Surrogate-model predictions

| formula | symmetry | case | theory | result |
|---|---|---|---|---|
| ZrO2 | - | interstitial B in the -1 charge state, monoclinic | ML-estimated r2SCAN | energy barrier for diffusion (excluding formation) 1.78 eV |
| SiC | F-43m | I migration by the vacancy mechanism, 3C, on Si's site, paired with a vacancy of Si, charge -1 | ML-estimated r2SCAN | rate-limiting migration barrier 4.5 eV |